Learned estimates of DFT results for real and hypothetical materials

tetragonal BeZrN2 in I-4m2, #119, at 300 K by ML-DFT-r2SCAN => lattice thermal conductivity κ_l in the c direction 15.5 W/(m·K)
monoclinic Ca6MgZn2P6 in Cm, #8 by ML-DFT-r2SCAN => maximum energy harvesting figure of merit 3.23 GPa
monoclinic LiMoO2(VO4) in P2_1/c, #14 by ML-r²SCAN shifted to the HSE06 gap => direct absorption edge (α = 1 μm⁻¹) 4.07 eV
monoclinic Y3AsS2 in C2/m, #12 by ML-r²SCAN+rVV10 => reflectivity (550 nm) 11.2 %